Output of a DFT surrogate for real and hypothetical materials:

formula, space group, method, cohesive energy Ec [eV atom⁻¹]
B1 F7 S1, "I23, No. 197", ML-r2SCAN+rVV10, 4.04
B6 Re3 Ta1, "P6_3/mcm, No. 193", ML-r2SCAN, 7.20
Ge5 Ir3 Tb2, "Ibam, No. 72", ML-r2SCAN, 5.74
Cl1 O7 Sb5, "P2_1/c, No. 14", ML-r2SCAN+rVV10, 4.18
Y3Bi2N, R3m, ML-r2SCAN, 4.83
Se5 Sn2 Sr3, "P1, No. 1", ML-r2SCAN+rVV10, 4.21
Co3 Cu1 Y2, "P6_3/mmc, No. 194", ML-r2SCAN, 4.52
Ga2 La3 Y3, "R-3m, No. 166", ML-r2SCAN, 4.02